Approximate values: calculated results with some random noise added.

For trirutile Bi2MgO6(100) contacted by cubic V3Sn(100) (remark: this method failed a lab check: a barrier's change between two metals on one substrate), the hole barrier expected from approximate r²SCAN+rVV10 with HSE06 band edges is 1.7 eV.
The approximate r²SCAN (Ansatz, on a learned potential's structure, mesh ang: 32) data give the segregation energy per defect for a Σ5(310) Cu GB with S_i at site 1 as -0.85 eV.
Using approximate r²SCAN (Ansatz, on a learned potential's structure, mesh ang: 32), we find that the segregation energy per defect for a Σ3(112) W GB with C inserted in cavity 1 is about -2.13 eV.
The short answer is that the approximate HSE binding energy (positive if they attract) (As_Te(+1) + As_Te(+1) → As_Te–As_Te(+2)) for As on the Te site next to As on the Te site in sphalerite-type CdTe (remark: the host may rearrange around As_Te(+1)) is about 0.68 eV.
